Values estimated by a neural network (not first-principles results):

We ran ML-r²SCAN on Sr3Cu4Zn2 (C2/m) and found that its ε_2 at 3 eV excluding the intraband (Drude) term is 5.0.